According to ML-r2SCAN+rVV10, P4/mmm FePd(001) on Pm-3m SrMg(100) (remark: this method failed a lab check) has a work of separation of 2.9 J/m².